Task: estimate the ML-DFT-r2SCAN result for monoclinic CdMn₂S₃ in No. 9 (300 K).
Answer: lattice thermal conductivity without isotope scattering 7.9 W m⁻¹ K⁻¹

Task: estimate the ML-r2SCAN+rVV10 result for rhombohedral LiGa₄As₂P₉ in No. 148 (temperature: 300).
Answer: average lattice thermal conductivity κL at 300 K without isotope scattering (Boltzmann transport equation, r2SCAN) 2.82 W m⁻¹ K⁻¹

Q: What does ML-DFT-r2SCAN give for HgCd7Ga8P8S8 in P-1 (at 300 K)?
A: The lattice thermal conductivity without isotope scattering is 3.6 W m⁻¹ K⁻¹.

Q: What does ML-DFT-r2SCAN give for Ba4BiAsO in R-3?
A: The average lattice thermal conductivity κL at 300 K without isotope scattering (Boltzmann transport equation, r2SCAN) is 0.77 W m⁻¹ K⁻¹.

Task: estimate the ML-DFT-r2SCAN result for orthorhombic HgP₂ in No. 33.
Answer: average lattice thermal conductivity κL at 300 K without isotope scattering (Boltzmann transport equation, r2SCAN) 1.95 W m⁻¹ K⁻¹

Task: estimate the ML-DFT-r2SCAN result for monoclinic Te₄S₂O₁₃ in No. 6 (300 K).
Answer: lattice thermal conductivity without isotope scattering 1.19 W m⁻¹ K⁻¹

Task: estimate the ML-DFT-r2SCAN result for trigonal Cd₂Zn₂Al₂O₉ in No. 165 (temperature: 300).
Answer: average lattice thermal conductivity κL at 300 K without isotope scattering (Boltzmann transport equation, r2SCAN) 4.2 W m⁻¹ K⁻¹

Q: What does ML-DFT-r2SCAN give for trigonal Mg₃Al₂In₂Ge₂O₁₂ in No. 147 (300 K)?
A: The lattice thermal conductivity without isotope scattering is 9.0 W m⁻¹ K⁻¹.

Task: estimate the ML-r2SCAN+rVV10 result for tetragonal Na₄MoSe₅ in No. 79 (300 K).
Answer: lattice thermal conductivity without isotope scattering 0.97 W m⁻¹ K⁻¹

Task: estimate the ML-r2SCAN+rVV10 result for BiGeSe3 in P-31m (at 300 K).
Answer: lattice thermal conductivity without isotope scattering 2.59 W m⁻¹ K⁻¹

Task: estimate the ML-r2SCAN+rVV10 result for orthorhombic KAuS₅ in No. 72 (300 K).
Answer: lattice thermal conductivity without isotope scattering 0.69 W m⁻¹ K⁻¹

Q: What does ML-r2SCAN+U give for monoclinic FeNi₂Ag₅F₂₂ in No. 14 (300 K)?
A: The lattice thermal conductivity without isotope scattering is 2.28 W m⁻¹ K⁻¹.

Task: estimate the ML-r2SCAN+rVV10 result for tetragonal BaLa₂Te₄ in No. 122 (300 K).
Answer: lattice thermal conductivity without isotope scattering 1.15 W m⁻¹ K⁻¹

Task: estimate the ML-DFT-r2SCAN result for monoclinic Ca₂Y₂O₅ in No. 12 (temperature: 300).
Answer: average lattice thermal conductivity κL at 300 K without isotope scattering (Boltzmann transport equation, r2SCAN) 7.6 W m⁻¹ K⁻¹

Task: estimate the ML-r2SCAN+rVV10 result for trigonal Mg₂In₂SeS₄ in No. 164 (300 K).
Answer: lattice thermal conductivity without isotope scattering 6.3 W m⁻¹ K⁻¹

Task: estimate the ML-DFT-r2SCAN result for NiPdTeO6 in P-31c (at 300 K).
Answer: lattice thermal conductivity without isotope scattering 17.3 W m⁻¹ K⁻¹